Ti₂InN(101̄0) (P6₃/mmc) on a BN(110) (F4̄3m) substrate | ML-r²SCAN+rVV10 (remark: this method failed a lab check) | work of separation 0.88 J/m²
CaMg₈Hg₃S₁₂ (P1) | ML-r²SCAN+rVV10 (remark: without LO-TO splitting) | top optical phonon 379 cm⁻¹